ML-r²SCAN predicts that one palladium and one nickel atom with their lattice sites swapped in Ni5Pd4 (Immm, No. 71) (charge: 0) has a formation energy of a pair of neighbouring anti-site defects of -0.03 eV.
ML-r²SCAN gives one gold and one platinum atom with their lattice sites swapped in Sc8PtAu2 (C2/m, No. 12) (charge: 0) a formation energy of a pair of neighbouring anti-site defects of 0.16 eV.
ML-r²SCAN predicts that one indium and one barium atom with their lattice sites swapped in BaIn (Fdd2, No. 43) (charge: 0) has a formation energy of a pair of neighbouring anti-site defects of 2.15 eV.
ML-r²SCAN gives one titanium and one nickel atom with their lattice sites swapped in MgTi3Ni9Au2 (Pm-3m, No. 221) (charge: 0) a formation energy of a pair of neighbouring anti-site defects of 1.19 eV.
ML-r²SCAN predicts that Mg and Sc on each other's sites in MgSc2O4 (Pnma) (charge: 0) has a formation energy of a pair of neighbouring anti-site defects of 0.73 eV.
ML-r²SCAN predicts that one iron and one palladium atom with their lattice sites swapped in Y5PdFe4 (P2, No. 3) (charge: 0) has a formation energy of a pair of neighbouring anti-site defects of 0.15 eV.
ML-r2SCAN+U gives one scandium and one yttrium atom with their lattice sites swapped in YScO3 (Pnma, No. 62) (charge: 0) a formation energy of a pair of neighbouring anti-site defects of 1.53 eV.
ML-r²SCAN gives one gallium and one silicon atom with their lattice sites swapped in Ho6Ga4Si3Se (Immm, No. 71) (charge: 0) a formation energy of a pair of neighbouring anti-site defects of 0.20 eV.
ML-r²SCAN gives Ca and Pb on each other's sites in CaPbO3 (R-3) (charge: 0) a formation energy of a pair of neighbouring anti-site defects of 1.61 eV.
ML-r²SCAN gives one osmium and one antimony atom with their lattice sites swapped in NiOsSb4 (C2/m, No. 12) (charge: 0) a formation energy of a pair of neighbouring anti-site defects of 4.01 eV.
ML-r²SCAN predicts that one silver and one chromium atom with their lattice sites swapped in AgCr2Te4 (Fd-3m, No. 227) (charge: 0) has a formation energy of a pair of neighbouring anti-site defects of 1.31 eV.
ML-r²SCAN gives one silicon and one ruthenium atom with their lattice sites swapped in Ru5Si4 (P63/mcm, No. 193) (charge: 0) a formation energy of a pair of neighbouring anti-site defects of 2.23 eV.